Crystal & Symmetry & Case & Functional & Result \\
\hline
orthorhombic Ca₃MgIn₆Sb₃Ir₄ & Fmmm & - & ML-r²SCAN & absorption cross section per unit volume of a small sphere in water from 400 to 700 nm 16 μm²/μm³ \\
monoclinic YS₂Br₂ & C2/m & - & ML-r2SCAN+rVV10 shifted to the HSE06 gap & η_max of an ideal 0.5 μm thick solar cell (direct transitions only) 6 % \\
Lu4Mn5NbAsO16 & I-4 & at 300 K & ML-r2SCAN+U & percentage contribution of four-phonon processes to the scattering of heat-carrying phonons 10 \\
orthorhombic In₁₁Mg₃ & Immm & - & ML-r²SCAN & total DOS at the Fermi energy 0.38 per eV per atom \\